| crystal | functional | remark | formation energy [eV/atom] |
|---|---|---|---|
| amorphous Si38N31H15C16 at 2.278 g/cm³ | ML-r2SCAN+rVV10 | a learned potential made the glass | -0.48 |
| a-(In2O3)0.382(B2O3)0.244(SnO2)0.374 | ML-r2SCAN+rVV10 | a learned potential made the glass | -2.00 |
| a-(Ta2O5)0.55(TeO2)0.45 | ML-r2SCAN+rVV10 | a learned potential made the glass | -2.52 |
| a-(Al2O3)0.91(Ga2O3)0.09 | ML-r2SCAN+rVV10 | a learned potential made the glass | -3.11 |
| a-(Nb2O5)0.887(ZnO)0.113 | ML-r2SCAN+rVV10 | a learned potential made the glass | -2.80 |
| amorphous Te10Ge17Se73 | ML-r2SCAN+rVV10 | a learned potential made the glass | -0.07 |
| a-Ge4As35Sb61 (at.%) | ML-r2SCAN+rVV10 | a learned potential made the glass | 0.12 |
| amorphous Si82Ta18 oxide | ML-r2SCAN+rVV10 | a learned potential made the glass | -2.97 |
| amorphous Ge45Te36Se19 | ML-r2SCAN+rVV10 | a learned potential made the glass | -0.01 |
| a-Ba14Ge57Se29 (at.%) | ML-r2SCAN+rVV10 | a learned potential made the glass | -0.42 |
| Co70Si5B25 metallic glass (at.%) | ML-r2SCAN | a learned potential made the glass | -0.03 |
| a-Al6Sb21Te31Se42 (at.%) | ML-r2SCAN+rVV10 | a learned potential made the glass | -0.15 |